# Values estimated by a neural network for possibly hypothetical materials (not calculations)

According to ML-HSE06 + SOC, the In0.25Ga0.75As0.6875Sb0.3125/GaAs0.4375Sb0.5625 interface grown on GaSb(001) (remark: this method failed a lab check) has a band offset VBM(In0.25Ga0.75As0.6875Sb0.3125) − VBM(GaAs0.4375Sb0.5625) of -0.08 eV. According to ML-HSE06 + SOC, the GaAs/Hg0.4375Zn0.25Mg0.3125Se interface grown on InP(001) (remark: this method failed a lab check) has a band offset VBM(GaAs) − VBM(Hg0.4375Zn0.25Mg0.3125Se) of 0.82 eV. At the ML-HSE06 + SOC level, AlN/In0.3125Al0.6875N on In0.0625Al0.9375N(0001) (remark: this method failed a lab check) shows a band offset VBM(AlN) − VBM(In0.3125Al0.6875N) of -0.75 eV. According to ML-HSE06 + SOC, the GaAs/Al0.75Ga0.25P interface grown on In0.5625Al0.4375P(001) (remark: this method failed a lab check) has a band offset VBM(GaAs) − VBM(Al0.75Ga0.25P) of 0.72 eV. According to ML-HSE06 + SOC, the In0.25Al0.3125Ga0.4375N/In0.375Ga0.625N interface grown on GaN(10−10) (remark: this method failed a lab check) has a band offset VBM(In0.25Al0.3125Ga0.4375N) − VBM(In0.375Ga0.625N) of -0.34 eV. At the ML-HSE06 + SOC level, the AlAs0.1875P0.625Sb0.1875/In0.125Al0.875P interface grown on InP(001) (remark: this method failed a lab check) shows a band offset VBM(AlAs0.1875P0.625Sb0.1875) − VBM(In0.125Al0.875P) of 0.33 eV. According to ML-HSE06 + SOC, the In0.5625Ga0.4375As0.75Sb0.25/Al0.5625Ga0.4375As0.5P0.5 interface grown on In0.555Ga0.445As(001) (remark: this method failed a lab check) has a band offset VBM(In0.5625Ga0.4375As0.75Sb0.25) − VBM(Al0.5625Ga0.4375As0.5P0.5) of 0.57 eV. At the ML-HSE06 + SOC level, the Al0.6875Ga0.3125Sb/Zn0.75Mg0.25S0.125Te0.875 interface grown on GaSb(110) (remark: this method failed a lab check) shows a band offset VBM(Al0.6875Ga0.3125Sb) − VBM(Zn0.75Mg0.25S0.125Te0.875) of 0.84 eV. At the ML-HSE06 + SOC level, the In0.1875Al0.125Ga0.6875As0.375P0.625/In0.25Ga0.75As0.25P0.75 interface grown on GaAs(001) (remark: this method failed a lab check) shows a band offset VBM(In0.1875Al0.125Ga0.6875As0.375P0.625) − VBM(In0.25Ga0.75As0.25P0.75) of -0.01 eV. At the ML-HSE06 + SOC level, the Zn0.125Cd0.875Se/In0.875Ga0.125P interface grown on Zn0.25Cd0.75Se(001) (remark: this method failed a lab check) shows a band offset VBM(Zn0.125Cd0.875Se) − VBM(In0.875Ga0.125P) of -0.43 eV. At the ML-HSE06 + SOC level, GaAs0.3125Sb0.6875/In0.5Ga0.5As0.8125P0.1875 on GaAs(001) (remark: this method failed a lab check) shows a band offset VBM(GaAs0.3125Sb0.6875) − VBM(In0.5Ga0.5As0.8125P0.1875) of 0.78 eV. At the ML-HSE06 + SOC level, Si0.6875Ge0.28125Sn0.03125/Si on GaAs(110) (remark: this method failed a lab check) shows a band offset VBM(Si0.6875Ge0.28125Sn0.03125) − VBM(Si) of 0.19 eV. At the ML-HSE06 + SOC level, the GaAs0.1875Sb0.8125/In0.6875Ga0.3125As0.25P0.75 interface grown on AlAs0.6875Sb0.3125(001) (remark: this method failed a lab check) shows a band offset VBM(GaAs0.1875Sb0.8125) − VBM(In0.6875Ga0.3125As0.25P0.75) of 1.02 eV. According to ML-HSE06 + SOC, InAs0.125P0.875/In0.3125Al0.3125Ga0.375Sb on GaSb(001) (remark: this method failed a lab check) has a band offset VBM(InAs0.125P0.875) − VBM(In0.3125Al0.3125Ga0.375Sb) of -0.78 eV. At the ML-HSE06 + SOC level, Si0.21875Ge0.78125/Si0.4375Ge0.5625 on Si0.75Ge0.25(001) (remark: this method failed a lab check) shows a band offset VBM(Si0.21875Ge0.78125) − VBM(Si0.4375Ge0.5625) of 0.23 eV. At the ML-HSE06 + SOC level, Si0.6875Ge0.1875Sn0.125/Si0.84375Ge0.15625 on Si(001) (remark: this method failed a lab check) shows a band offset VBM(Si0.6875Ge0.1875Sn0.125) − VBM(Si0.84375Ge0.15625) of 0.49 eV.